Rough figures, taken from calculations and perturbed at random

compound	symmetry	case	theory	remark	-2/-3 thermodynamic level (from VBM) [eV]
HfO2	Pca21	nearest-neighbor pair of Si substituting for Hf and N substituting for O	approximate HSE06	some electrons of N_O–Si_Hf(-2) may be the host's own; some electrons of N_O–Si_Hf(-3) may be the host's own	5.86